{"compound": "Hg-Cd compound Hg6Cd", "space_group": "P4/mmm", "system": "(201) face", "method": "ML-RPBE", "work function φ [eV]": 3.9}
{"compound": "ZnSe1−xTex (x = 0.625)/ZnSe1−xTex (x = 0.1875) interface grown on Zn0.6875Mg0.3125S(001)", "method": "ML-HSE06+SOC", "remark": "this method failed a lab check", "E_c(ZnSe0.8125Te0.1875) - E_c(ZnSe0.375Te0.625) [eV]": -0.1}
{"compound": "rhombohedral LiPb(10-11)/orthorhombic DyCl3(001)", "method": "ML-r2SCAN+rVV10 with HSE06 band edges", "remark": "this method failed a lab check; 4f levels left out", "φ_Bn [eV]": 0.2}
{"compound": "thallium strontium fluoride TlSrF5", "space_group": "Pbcm", "method": "ML-r2SCAN+rVV10", "estimated VBM–CBM gap [eV]": 3.5}
{"compound": "Ta3Ag gate electrode on a-Al2O3", "method": "ML-r²SCAN", "remark": "a learned potential made the glass", "unrelaxed work of separation [J/m²]": 1.5}
{"compound": "Hf4InC2Bi", "space_group": "P-6m2", "system": "Bi migration by the vacancy mechanism, path: the easiest", "method": "ML-r2SCAN on a learned potential's paths", "barrier height for migration [eV]": 1.3}
{"compound": "ZnNi2TeO6", "space_group": "P21/c", "method": "ML-r2SCAN+U", "remark": "without LO-TO splitting", "highest phonon wavenumber at q = 0 (without LO–TO splitting) [cm⁻¹]": 730}
{"compound": "Pt", "space_group": "Fm-3m", "system": "dilute Au solute", "method": "ML-r²SCAN", "E_sol relative to the pure solute element [eV]": 0.2}
{"compound": "SrPdGeO5", "space_group": "C2/c", "method": "ML-r²SCAN", "hole eff. mass [m₀]": 1.9}
{"compound": "orthorhombic YCuS2(100)/orthorhombic BiCuS2(001) heterostructure", "method": "ML-r2SCAN+rVV10 with HSE06 band edges", "E_v(YCuS2) - E_v(BiCuS2) [eV]": -0.1}
{"compound": "β-Al0.25In0.25Ga1.5O3/β-Al1.25In0.5Ga0.25O3 interface grown on β-Al0.25Ga1.75O3(010)", "method": "an ML model of a dielectric-dependent hybrid+SOC", "remark": "this method failed a lab check", "E_v(β-Al0.25In0.25Ga1.5O3) - E_v(β-Al1.25In0.5Ga0.25O3) [eV]": 0.2}
{"compound": "ErNi2Ge2", "space_group": "I4/mmm", "method": "ML-r²SCAN", "unscreened plasma frequency [eV]": 5.0}
{"compound": "Ta0.66Al0.26B0.08O0.86N0.86 glass", "method": "ML-r2SCAN+rVV10", "remark": "a learned potential made the glass", "Young's modulus E [GPa]": 145}
{"compound": "LaGa0.75In0.25O3/LaGa0.5Sc0.5O3 on SrTiO3(001)", "method": "an ML model of a dielectric-dependent hybrid+SOC", "remark": "this method failed a lab check", "E_v(LaGa0.75In0.25O3) - E_v(LaGa0.5Sc0.5O3) [eV]": 0.0}
{"compound": "TiCu2Al/ZnO(000-1) interface", "method": "ML-r2SCAN with HSE06 band edges", "remark": "this method failed a lab check", "φ_Bn [eV]": 0.2}
{"compound": "film of monoclinic Ga2O3(100) on cubic YZn(110)", "method": "ML-r2SCAN+rVV10", "remark": "this method failed a lab check", "interface separation energy [J/m²]": 2.0}
{"compound": "Rb3Cu3Ag3Cl4F8", "space_group": "P3m1", "method": "ML-r2SCAN+U", "heat of formation [eV atom⁻¹]": -1.7}
{"compound": "orthorhombic GeSe(100)/trigonal Mg3Sb2(10-11) heterostructure", "method": "ML-r2SCAN+rVV10 with HSE06 band edges", "E_v(GeSe) - E_v(Mg3Sb2) [eV]": -0.8}
{"compound": "Bi2OS2(001)", "space_group": "P4/nmm", "method": "ML-r²SCAN", "E_vac − E_VBM [eV]": 5.3}
{"compound": "C2H9MgNO7P2", "space_group": "Cc", "method": "ML-r2SCAN+U+rVV10", "heat of formation [eV atom⁻¹]": -1.4}
{"compound": "Al2O3-Ta2O5-TiO2 glass (31.9 mol% TiO2 and 22.7 mol% Ta2O5, balance Al2O3)", "method": "ML-r²SCAN", "remark": "a learned potential made the glass", "static dielectric constant": 14}
{"compound": "sodium copper plutonium sulfide Na2Cu2PuS4", "space_group": "C2/m", "system": "neutral missing Cu atom, Cu-rich limit", "method": "ML-r²SCAN", "E_f [eV]": 0.8}
{"compound": "cesium gold iodide Cs2AuI", "space_group": "Fm-3m", "method": "ML-r²SCAN", "bulk modulus B_0 [GPa]": 12}
{"compound": "amorphous Si56B44 at 2.631 g/cm³", "method": "ML-r²SCAN", "remark": "a learned potential made the glass", "static dielectric constant": 22}
{"compound": "barium cobalt oxide BaCo2O4", "space_group": "P2_1/c", "system": "O self-interstitial", "method": "ML-HSE", "remark": "further charges may be stable", "(+1/0) defect level above the top of the valence band [eV]": 0.8}
{"compound": "hafnium germanide Hf2Ge", "space_group": "I4/mcm", "system": "(001) face", "method": "ML-r²SCAN", "work function φ [eV]": 4.4}
{"compound": "hexagonal NbSi2(10-11)/rhombohedral Zn2SiO4(12-3-1), lattice match 2", "method": "ML-r2SCAN+rVV10 with HSE06 band edges", "remark": "this method failed a lab check", "φ_Bn [eV]": 1.2}
{"compound": "Ge3Mg", "space_group": "Pm-3n", "method": "ML-r²SCAN", "estimated VBM–CBM gap [eV]": 0.0}
{"compound": "K2CaMgAg2O8", "space_group": "I4_1/a", "method": "ML-r2SCAN+rVV10", "bulk modulus B_0 [GPa]": 80}
{"compound": "sinoite (disilicon dinitride oxide)", "system": "Sb-on-Si substitution", "method": "an ML model of the study of a defect (r2SCAN, against HSE06's band edges)", "remark": "further charges may be stable", "formation energy of the defect with the Fermi level at mid-gap, under growth conditions that favour it [eV]": 4.6}
{"compound": "Ti3Sn3SbTe6Pt", "space_group": "I4/mmm", "method": "ML-r2SCAN+rVV10", "unscreened plasma frequency [eV]": 2.5}
{"compound": "Ge44Se18Si17Te16Sb5 glass", "method": "an ML model of a learned potential", "density ρ [g/cm3]": 4.6}